Neural-network predictions for possibly hypothetical materials (not simulated directly)

Al12Co2Ir3Pd8 (space group I41md) by ML-r²SCAN => reflectance (650 nm) 55.2 %